Estimates, from a fitted model

# ML-estimated Debye characteristic temperature [kelvins]; ML-estimated tensile modulus [GPa]
YB<sub>2</sub>Zr<sub>3</sub> | 366 150
Zn<sub>3</sub>V<sub>2</sub>CaH<sub>2</sub>O<sub>10</sub> | 426 100
Cr1.94Fe0.06GeC [P63/mmc] | 481 220
Ni0.64Co0.36S2 [Pa-3] | 430 140
InTaTe<sub>2</sub> | 145 48
HfRhSi | 341 260
CeHf2 | 166 72
Fe<sub>0.5</sub>Ge<sub>3.9</sub>Nb<sub>20.4</sub>Ru<sub>5.2</sub> [P4<sub>2</sub>/mnm] | 408 260